1. monoclinic Co7Sn8 (P2/m): ML-r²SCAN formation enthalpy 0.08 eV per atom
2. Ac3SiN2 (P63/mmc): ML-r2SCAN+rVV10 formation enthalpy -1.01 eV per atom
3. V6GaO (P-1): ML-r²SCAN formation enthalpy -0.65 eV per atom
4. orthorhombic Sm2RhGe3 (Fmmm): ML-r²SCAN formation enthalpy -0.94 eV per atom
5. tetragonal Tb2Mn3Si5 (P4/mnc): ML-r²SCAN formation enthalpy -0.58 eV per atom
6. monoclinic Y2AgNiO5 (C2/m): ML-r2SCAN+U formation enthalpy -2.45 eV per atom
7. orthorhombic Ta3O7F (Cmmm): ML-r²SCAN formation enthalpy -3.14 eV per atom
8. C10H4Cl8N2Zn (P42nm): ML-r²SCAN formation enthalpy -0.19 eV per atom